Estimated by a model fitted to DFT

Formula; Method; Remark; Ideal work of separation [J/m^2]
film of Ir3Ge7(110) (Im-3m) on CaCl2(010) (Pnnm); estimated r2SCAN+rVV10; this method failed a lab check: work of separation; 0.8
film of CdGeAs2(100) (I-42d) on ZnSnAs2(100) (I-42d); estimated r2SCAN+rVV10; -; 1
film of MgGeP2(100) (I-42d) on LiI(110) (Fm-3m); estimated r2SCAN+rVV10; -; 0.4
film of Ta(110) (Im-3m) on Ta2GaC(0001) (P63/mmc); estimated r2SCAN+rVV10; -; 5.7
film of ZrSi2(001) (Cmcm) on NbGa3(112) (I4/mmm); estimated r2SCAN+rVV10; -; 2.5
film of HfB12(100) (Fm-3m) on C(0001) (P63/mmc); estimated r2SCAN+rVV10; -; 0.3
I-42d CuAlSe2(101) on R-3m SrCN2(11-20); estimated r2SCAN+rVV10; -; 1.5
P42/mnm CrO2(100) on Fm-3m ErSb(100); estimated r2SCAN+rVV10; -; 2.2
Fm-3m Pd(100) on Pm-3m MgAu(110); estimated r2SCAN+rVV10; -; 3.5
lithium niobate-structured LiTaO3(10−10) with a TiAl(101) overlayer; estimated r2SCAN+rVV10; this method failed a lab check: a work of adhesion's change between two substrates; 2
film of PdTe(0001) (P63/mmc) on Nb4N5(100) (I4/m); estimated r2SCAN+rVV10; -; 1.9
X1 oxyorthosilicate-structured La2SiO5(100) with a Zr(0001) overlayer; estimated r2SCAN+rVV10; this method failed a lab check: a work of adhesion's change between two substrates; 1.6
film of MoP(10-10) (P-6m2) on LaSe(100) (Fm-3m); estimated r2SCAN+rVV10; -; 2.3
film of NbGa3(001) (I4/mmm) on CsS(101) (Immm); estimated r2SCAN+rVV10; this method failed a lab check: work of separation; 0.4
Pm-3n V3Si(110) on P4/nmm TaMoN(001); estimated r2SCAN+rVV10; -; 3.3
Fm-3m Rb2Se(110) on Pnma YScO3(001); estimated r2SCAN+rVV10; -; 0.9
film of ZrRu(100) (Pm-3m) on TaIr3(100) (Pm-3m); estimated r2SCAN+rVV10; -; 5.3
film of Nb3Si2(111) (P4/mbm) on Ti2AlN(0001) (P63/mmc); estimated r2SCAN+rVV10; -; 4.2
film of Ti9Se2(010) (Pbam) on PdCu3(110) (Pm-3m); estimated r2SCAN+rVV10; -; 2.7
film of ScPd3(100) (Pm-3m) on Sn(110) (I41/amd); estimated r2SCAN+rVV10; -; 2.9
P6/mmm BaAg5(0001) on Fm-3m Al(110); estimated r2SCAN+rVV10; -; 1.8
TiO2(100) (rutile type) with a Ti(0001) overlayer; estimated r2SCAN+rVV10; this method failed a lab check: a work of adhesion's change between two substrates; 3.3
film of Mo(110) (Im-3m) on V2C(111) (Pbcn); estimated r2SCAN+rVV10; -; 4.7
Pm-3m TmTl(110) on F-43m BeS(110); estimated r2SCAN+rVV10; this method failed a lab check: work of separation; 0.9
film of Sm2O2S(01-11) (P-3m1) on BaCu2Se2(001) (Pnma); estimated r2SCAN+rVV10; -; 0.9
film of CuI(110) (F-43m) on LaLuO3(100) (Pnma); estimated r2SCAN+rVV10; -; 0.9
film of TiB(001) (Pnma) on Y2C(0001) (R-3m); estimated r2SCAN+rVV10; -; 3
film of LaPt2(111) (Fd-3m) on GeS(100) (Pnma); estimated r2SCAN+rVV10; this method failed a lab check: work of separation; 1.7
film of NbSe3(001) (P21/m) on InSe(0001) (P63/mmc); estimated r2SCAN+rVV10; this method failed a lab check: work of separation; 0.3
film of Zr5Te6(11-20) (P-3m1) on RbLuSe2(0001) (R-3m); estimated r2SCAN+rVV10; this method failed a lab check: work of separation; 0.3
film of Nb(110) (Im-3m) on W5Si3(101) (I4/mcm); estimated r2SCAN+rVV10; -; 4.5
film of Cu3Al(100) (Pmmn) on Ga3PO7(11-20) (R3m); estimated r2SCAN+rVV10; this method failed a lab check: work of separation; 2.2